# A fitted model's guesses for known or invented materials

According to ML-r2SCAN+rVV10 with HSE06 band edges, the MgO(100)/CdO(100) heterojunction has a valence offset (film less substrate) of -0.5 eV.